## triclinic CsCa3Fe3Ge3H3F7 [P-1], at 300 K
ML-r²SCAN results
monoisotopic lattice thermal conductivity: 2.11 W/(m K)

## ScF3 [P-3c1], at 300 K
ML-r²SCAN results
monoisotopic lattice thermal conductivity: 3.15 W/(m K)

## orthorhombic C6H10Cl2N2O [Pcca]
ML-r²SCAN results
direction-averaged phonon thermal conductivity of the isotopically pure crystal at 300 K from the Boltzmann transport equation with r2SCAN: 1.34 W/(m K)

## tetragonal KCu2AsS4 [I-42m]
ML-r2SCAN+rVV10 results
direction-averaged phonon thermal conductivity of the isotopically pure crystal at 300 K from the Boltzmann transport equation with r2SCAN: 1.25 W/(m K)

## rhombohedral Cu2CdGeTeSe3 [R3m], at 300 K
ML-r2SCAN+rVV10 results
monoisotopic lattice thermal conductivity: 3.6 W/(m K)

## rhombohedral TlHf2(AsO4)3 [R-3c], at 300 K
ML-r²SCAN results
monoisotopic lattice thermal conductivity: 1.03 W/(m K)

## RbSrMnBr5 [C2/c], at 300 K
ML-r2SCAN+U+rVV10 results
monoisotopic lattice thermal conductivity: 0.40 W/(m K)

## monoclinic Mg2Zn3Te5 [C2], temperature: 300
ML-r2SCAN+rVV10 results
direction-averaged phonon thermal conductivity of the isotopically pure crystal at 300 K from the Boltzmann transport equation with r2SCAN: 10.8 W/(m K)

## orthorhombic KMo3Si2O9 [Ama2], at 300 K
ML-r²SCAN results
monoisotopic lattice thermal conductivity: 4.6 W/(m K)

## hexagonal KNa3Mg4As4 [P-6m2], at 300 K
ML-r2SCAN+rVV10 results
monoisotopic lattice thermal conductivity: 2.28 W/(m K)

## monoclinic Fe3OCl5 [C2/m], at 300 K
ML-r2SCAN+U results
monoisotopic lattice thermal conductivity: 2.61 W/(m K)

## CuFe2Se3I [P1], temperature: 300
ML-r²SCAN results
direction-averaged phonon thermal conductivity of the isotopically pure crystal at 300 K from the Boltzmann transport equation with r2SCAN: 2.10 W/(m K)

## triclinic Y3Ga5TiO14 [P-1]
ML-r²SCAN results
direction-averaged phonon thermal conductivity of the isotopically pure crystal at 300 K from the Boltzmann transport equation with r2SCAN: 3.14 W/(m K)

## Mg2Co3CrO8 [R-3m], at 300 K
ML-r²SCAN results
monoisotopic lattice thermal conductivity: 55 W/(m K)

## orthorhombic YGeAlO5 [Pbam], at 300 K
ML-r2SCAN+U results
monoisotopic lattice thermal conductivity: 11.3 W/(m K)

## CaAs2S4 [P42/m], at 300 K
ML-r2SCAN+U results
monoisotopic lattice thermal conductivity: 1.60 W/(m K)

## monoclinic KHoSiS4 [P21], at 300 K
ML-r2SCAN+rVV10 results
monoisotopic lattice thermal conductivity: 1.12 W/(m K)

## tetragonal BeGeAs2 [I-42d]
ML-r²SCAN results
direction-averaged phonon thermal conductivity of the isotopically pure crystal at 300 K from the Boltzmann transport equation with r2SCAN: 54 W/(m K)

## triclinic Ge4Se3S [P-1]
ML-r2SCAN+rVV10 results
direction-averaged phonon thermal conductivity of the isotopically pure crystal at 300 K from the Boltzmann transport equation with r2SCAN: 4.1 W/(m K)

## triclinic Ac2Si2O7 [P1], at 300 K
ML-r²SCAN results
monoisotopic lattice thermal conductivity: 1.53 W/(m K)

## orthorhombic Rb4Ag2BiSb [Amm2], temperature: 300
ML-r2SCAN+rVV10 results
direction-averaged phonon thermal conductivity of the isotopically pure crystal at 300 K from the Boltzmann transport equation with r2SCAN: 0.56 W/(m K)

## BaSc2TiAs4O16 [P-1], at 300 K
ML-r²SCAN results
monoisotopic lattice thermal conductivity: 1.77 W/(m K)

## Sb2S3 [P21/c], at 300 K
ML-r2SCAN+rVV10 results
monoisotopic lattice thermal conductivity: 1.93 W/(m K)

## triclinic HgAl2SiN4 [P-1]
ML-r2SCAN+rVV10 results
direction-averaged phonon thermal conductivity of the isotopically pure crystal at 300 K from the Boltzmann transport equation with r2SCAN: 21.2 W/(m K)